Estimated by a model fitted to DFT

With ML-estimated r²SCAN+rVV10, we obtain for a P63/mmc MoSe2(0001)/R-3m Al4C3(0001) junction an interfacial work of separation of 0.59 J/m2.
With ML-estimated r²SCAN+rVV10, we obtain for a Cmc21 Al4CO4(010)/R-3m CuFeO2(01-12) junction an interfacial work of separation of 1.17 J/m2.
Calculations on I-42m V3S(100) on I4/mmm TaNi2(112) with ML-estimated r²SCAN+rVV10 yield an interfacial work of separation of 4.68 J/m2.
Calculations on a R-3 Y6WO12(01-12)/R-3m RbTmS2(10-11) junction with ML-estimated r²SCAN+rVV10 yield an interfacial work of separation of 1.06 J/m2.
With ML-estimated r²SCAN+rVV10, we obtain for P-3m1 SiTe2(0001) on R-3m Sb(0001) an interfacial work of separation of 0.29 J/m2.
Calculations on a Pm-3m HoMg(110)/Pnnm Zr2Se(100) junction with ML-estimated r²SCAN+rVV10 yield an interfacial work of separation of 1.78 J/m2.
With ML-estimated r²SCAN+rVV10, we obtain for a Fd-3m NdMg2(111)/P-31c Ti3O(0001) junction an interfacial work of separation of 2.88 J/m2.
Calculations on a Fm-3m Al(110)/R-3m AgInO2(01-12) junction with ML-estimated r²SCAN+rVV10 (remark: this method failed a lab check: work of separation) yield an interfacial work of separation of 1.88 J/m2.
With ML-estimated r²SCAN+rVV10, we obtain for Cr(110) on LaOCl(001) (matlockite structure) (remark: this method failed a lab check: a work of adhesion's change between two substrates) an interfacial work of separation of 0.74 J/m2.
Calculations on a Pnma GeSe(100)/R-3m RbHoO2(10-14) junction with ML-estimated r²SCAN+rVV10 yield an interfacial work of separation of 0.51 J/m2.
Calculations on a P63/mcm Zr5Al3C(10-10)/Pa-3 CuS2(100) junction with ML-estimated r²SCAN+rVV10 yield an interfacial work of separation of 4.33 J/m2.
Calculations on Fm-3m CeO2(110) on Pm-3m KMgF3(110) with ML-estimated r²SCAN+rVV10 yield an interfacial work of separation of 0.86 J/m2.